| Compound | Functional | Remark | φBn [eV] |
|---|---|---|---|
| orthorhombic sodium magnesium fluoride (101) with a cubic LaPd3(111) overlayer | ML-r2SCAN+rVV10 with HSE06 band edges | this method failed a lab check | 2.8 |
| hexagonal yttrium indium oxide (11-20) with a cubic niobium carbide (100) overlayer | ML-r2SCAN+rVV10 with HSE06 band edges | this method failed a lab check | 0.2 |
| tetragonal copper gallium telluride (103) with a cubic titanium carbide (100) overlayer, fit 3 | ML-r2SCAN+rVV10 with HSE06 band edges | this method failed a lab check | 0.9 |
| cubic potassium telluride (111) with a cubic Ta3Al2C(100) overlayer | ML-r2SCAN+rVV10 with HSE06 band edges | this method failed a lab check | 0.3 |
| orthorhombic PbBi2S4(100) with a hexagonal tungsten carbide (10-11) overlayer | ML-r2SCAN+rVV10 with HSE06 band edges | this method failed a lab check | -0.1 |
| orthorhombic yttrium orthoaluminate (100) with a hexagonal niobium digermanide (10-10) overlayer | ML-r2SCAN+rVV10 with HSE06 band edges | this method failed a lab check | 2.9 |
| orthorhombic lanthanum borate (011) with a hexagonal Pt2B(0001) overlayer, fit 2 | ML-r2SCAN+rVV10 with HSE06 band edges | this method failed a lab check | 4.2 |
| monoclinic tantalum oxynitride (100) with a tetragonal tungsten disilicide (001) overlayer | ML-r2SCAN+rVV10 with HSE06 band edges | this method failed a lab check | 0.3 |
| tetragonal tin(IV) fluoride (001) with a cubic actinium(100) overlayer, fit 2 | ML-r2SCAN+rVV10 with HSE06 band edges | this method failed a lab check | -0.1 |
| orthorhombic tetraindium triselenide (010) with a cubic palladium(110) overlayer | ML-r2SCAN+rVV10 with HSE06 band edges | this method failed a lab check | 0.2 |
| cubic sodium sulfide (110) with a hexagonal NbAu2(10-10) overlayer, fit 2 | ML-r2SCAN+rVV10 with HSE06 band edges | this method failed a lab check | 0.4 |
| trigonal CaMg2As2(0001) with a rhombohedral antimony(0001) overlayer | ML-r2SCAN+rVV10 with HSE06 band edges | this method failed a lab check | 1.7 |
| P4/nmm ZrS(001) on P21/c Ba3P14(010), fit 3 | ML-r2SCAN+rVV10 with HSE06 band edges | this method failed a lab check | 0.6 |
| cubic barium zirconate (100) with a cubic calcium(111) overlayer | ML-r2SCAN+rVV10 with HSE06 band edges | this method failed a lab check | 0.1 |
| Cmcm Pd3S(001) on P63/mmc BaAgSb(0001) | ML-r2SCAN+rVV10 with HSE06 band edges | this method failed a lab check | 0.8 |
| orthorhombic zirconia(100) with a cubic cobalt disilicide (110) overlayer | ML-r2SCAN+rVV10 with HSE06 band edges | this method failed a lab check | 1.3 |
| orthorhombic antimony selenide (100) with a rhombohedral bismuth(0001) overlayer | ML-r2SCAN+rVV10 with HSE06 band edges | this method failed a lab check | 0.1 |
| Fm-3m NiSi2(110) on I-4 ZnGa2Se4(100) | ML-r2SCAN+rVV10 with HSE06 band edges | this method failed a lab check | 1.0 |
| gallium selenide (0001) [P-6m2] with a cubic triiron aluminide (111) overlayer | ML-r2SCAN+rVV10 with HSE06 band edges | this method failed a lab check | 0.8 |
| Fm-3m TaN(100) on I-42d ZnCN2(110) | ML-r2SCAN+rVV10 with HSE06 band edges | this method failed a lab check | 2.0 |
| Cmcm LaRh(111) on C2/m As2Te3(100) | ML-r2SCAN+rVV10 with HSE06 band edges | this method failed a lab check | 0.2 |
| tetragonal Ba4As2O(110) with a cubic NbIr3(100) overlayer | ML-r2SCAN+rVV10 with HSE06 band edges | this method failed a lab check | 0.3 |
| Fm-3m ThSe(100) on Cm ScAl3N4(010) [wurtzite (11-20)] | ML-r2SCAN+rVV10 with HSE06 band edges | this method failed a lab check | 1.6 |
| rhombohedral gallium oxide (0001) with a hexagonal Ti2AlC(0001) overlayer | ML-r2SCAN+rVV10 with HSE06 band edges | this method failed a lab check | 0.1 |
| monoclinic aluminum niobate (110) with an orthorhombic niobium monoboride (010) overlayer | ML-r2SCAN+rVV10 with HSE06 band edges | this method failed a lab check | 0.8 |
| trigonal gallium phosphate (0001) with an orthorhombic titanium monosilicide (210) overlayer | ML-r2SCAN+rVV10 with HSE06 band edges | this method failed a lab check | 2.1 |
| cubic germanium(100) with an orthorhombic copper diselenide (010) overlayer | ML-r2SCAN+rVV10 with HSE06 band edges | this method failed a lab check | 0.6 |
| rhombohedral indium monoselenide (0001) with a tetragonal titanium hydride (101) overlayer | ML-r2SCAN+rVV10 with HSE06 band edges | this method failed a lab check | -0.2 |
| I4/mcm Ta2Si(101) on P21/c XeF3(10-1) | ML-r2SCAN+rVV10 with HSE06 band edges | this method failed a lab check | 1.6 |
| cubic sodium bromide (100) with a cubic praseodymium hexaboride (111) overlayer | ML-r2SCAN+rVV10 with HSE06 band edges | this method failed a lab check; 4f levels left out | 2.0 |
| tetragonal Cu2ZnSiTe4(001) with a hexagonal tantalum diboride (10-11) overlayer | ML-r2SCAN+rVV10 with HSE06 band edges | this method failed a lab check | 0.4 |
| rhombohedral barium hexafluorotitanate (11-20) with a cubic titanium nitride (100) overlayer | ML-r2SCAN+rVV10 with HSE06 band edges | this method failed a lab check | 0.5 |